Machine-learning estimates for possibly hypothetical materials

formula; symmetry; method; volume-normalized absorption cross section of a small nanosphere in water (700–1350 nm) [μm²/μm³]
Ca₂YAl; I4/mmm; ML-r2SCAN; 6.25